However they are worded, all statements below give machine-learned estimates of the named method's results, not calculations or measurements. Some random noise has been added.

The value we adopt for the ML-HSE06 hybrid DFT binding energy (positive if they attract) (between neutral defects) of a defect pair of Re substituting for In and Fe substituting for Ga in InGaZnO4 (P2/m, ordered arrangement of the alloy atoms) is about 0.6 eV.
Turning to the B-on-Si substitution at the interface that silicon (100) forms with a-Hf<sub>0.5</sub>Zr<sub>0.5</sub>O<sub>1.45</sub>N<sub>0.36</sub> (remark: an idealized interface; a learned potential made the glass), the ML-r2SCAN meta-GGA segregation energy (minimum dopant energy over interface sites minus its energy within the semiconductor) amounts to about -0.3 eV.
Applied to a niobium–hydrogen defect pair (Nb_Zr–H_i) in baddeleyite (zirconia), ML-HSE06 hybrid DFT gives the binding energy (positive if they attract) (between neutral defects) as 1.2 eV.
With exchange and correlation described by ML-r2SCAN meta-GGA, the work of separation after relaxation for an interface holding S at 6.8 atoms per nm² between tungsten (110) and cubic perovskite-structured strontium molybdate(IV) (110) (remark: not checked against measurements) is 0.6 J/m2.
[ML-r2SCAN meta-GGA] The dopant segregation energy (positive if the dopant prefers the semiconductor interior to every interface site) for an extra Sc atom between lattice sites at the a-AlO<sub>1.29</sub>N<sub>0.14</sub>/silicon (100) interface (remark: an idealized interface; a learned potential made the glass) is -1.9 eV.
ML-HSE06 hybrid DFT | the vacancy-centred C3V cluster in elemental silicon after capturing one Nb atom in an interstitial position | neutral-interstitial binding energy | about 4.4 eV
With ML-r2SCAN meta-GGA, the segregation energy (best interface site versus semiconductor bulk, negative values favour pile-up) for As on the Si sublattice at the silicon (100) face beneath a layer of tungsten disilicide (MoSi2 type) (remark: an idealized interface) is -1.15 eV.
At the ML-r2SCAN+rVV10 level, the relaxed film-substrate work of separation for chromium (110) bonded to TaN-terminated tantalum nitride (11-21) (ε-TaN type) with 1.1e15 atoms/cm² of O in between (remark: this method has passed no lab check, and failed one on pairs that react) is 1.8 J/m2.
For a system consisting of Be substituting for Si at the buried interface of scandium phosphide (relaxed from COD 2310238)-covered silicon (100) (remark: an idealized interface), the ML-r2SCAN meta-GGA segregation energy (best interface site versus semiconductor bulk, negative values favour pile-up) is about -1.7 eV.
Q: What is the ML-r2SCAN meta-GGA segregation energy (final minus initial energy as the dopant leaves the semiconductor interior for the best interface site) for one N atom in an interstitial position at the silicon (110) face beneath a layer of tantalum digermanide (remark: an idealized interface)? A: -2.0 eV.
What does ML-HSE06 hybrid DFT give for the attachment energy (one extra neutral interstitial joining a neutral cluster, positive if bound) of diamond cubic Si (Fd-3m) containing the O_i defect attached to the dopant-decorated vacancy TeV? 2.2 eV.
Q: What is the ML-HSE06 hybrid DFT total binding energy (energy released on assembling the neutral cluster from isolated neutral defects) for a complex of one vacancy and one Te and two Sn on adjoining lattice sites in Si? A: 4.3 eV.
The ML-HSE06 hybrid DFT Eb (neutral pair from neutral constituents, positive if bound) for H on Si's site next to interstitial Cl in diamond cubic Si (Fd-3m) is about 3.34 eV.
With ML-HSE06 hybrid DFT, the binding energy for neutral pair from neutral constituents (energy cost of separating the pair) for a complex of an In substitutional on Cd and a Sc interstitial defect in zinc blende cadmium(II) telluride is about 0.5 eV.
For N substituting for Si in the interfacial region of yttrium monosilicide/SiGe (110) (remark: an idealized interface), the segregation energy (negative when the best interface site is more stable than a site inside the semiconductor) expected from ML-r2SCAN meta-GGA is -2.3 eV.
For an interstitial Ru atom neighboring O-site As (Ru_i–As_O) in wurtzite BeO (No. 186), we find the ML-HSE06 hybrid DFT pair binding energy for neutral pair from neutral constituents (energy cost of separating the pair) to be about 5.3 eV.
In the case of a nearest-neighbor Pd_i–Na_i pair in Si-I, the binding energy (positive if they attract) (between neutral defects) from ML-HSE06 hybrid DFT is 1.01 eV.
Note on Ni<sub>3</sub>Ge (Cu3Au type) on germanium (110) with an interstitial Ta atom at the interface (remark: an idealized interface): segregation energy (minimum dopant energy over interface sites minus its energy within the semiconductor) with ML-r2SCAN meta-GGA is about -3.0 eV.
